Estimated by a model fitted to DFT

Crystal, Theory, Work of separation per unit area [J/m^2]
Pnnm PtGe2(010) on P6/mmm NdGa2(10-12), ML-predicted r2SCAN+rVV10, 2.24
VP(101̄0) with a Cu(111) overlayer, ML-predicted r2SCAN+rVV10, 2.68